Estimated by a model fitted to DFT

1. C, Ga on interstitial sites with charge -1, diamond-cubic: ML-predicted HSE06 kinetic barrier to long-range diffusion 3.56 eV
2. monoclinic ZrO2, -1 state of I on O moving with a neighbouring V_O: estimated r2SCAN long-range migration barrier 3.13 eV